Estimates from a network trained on simulations for known or invented materials (not first-principles results).

Within ML-r2SCAN+rVV10, amorphous Si19W16Te65 (remark: a learned potential made the glass) is found to have a formation energy of -0.04 eV/atom. Within ML-r2SCAN+rVV10, single-layer MoTe$_{2}$ supported on ZrN (100) is found to have a unrelaxed work of separation of 1.23 J/m². Silicon vacancy (V$_\text{Si}$) diffusion in LaCoSi$_{2}$ (P2$_{1}$/m) (path: the easiest) was studied in ML-r2SCAN on a learned potential's paths, where its migration barrier equals 1.69 eV. Within ML-r2SCAN, a (311)-oriented surface of La$_{2}$FeAl (Fm$\bar{3}$m) is found to have a surface energy of 0.79 J/m2.